# Predictions of a model fitted to DFT

With ML-r²SCAN, we obtain for Sn3PdRu2Mg3 (P-62m) a wavelength at the reflectance minimum of 507 nm.
Calculations on V4CuS8 (F-43m) with ML-r²SCAN yield a wavelength at the reflectance minimum of 491 nm.
Calculations on Al5FeNiLa (Imm2) with ML-r²SCAN yield a wavelength at the reflectance minimum of 580 nm.
Calculations on As2SiTe (Cm) with ML-r²SCAN yield a wavelength at the reflectance minimum of 553 nm.
Calculations on Y3Pt2CaIn3 (P-62m) with ML-r²SCAN yield a wavelength at the reflectance minimum of 426 nm.
With ML-r²SCAN, we obtain for Sr4HfAl2 (R-3m) a wavelength at the reflectance minimum of 541 nm.
Calculations on ZnAl2B (P6_3/mmc) with ML-r²SCAN yield a wavelength at the reflectance minimum of 586 nm.
Calculations on AgSn2 (C2/m) with ML-r²SCAN yield a wavelength at the reflectance minimum of 571 nm.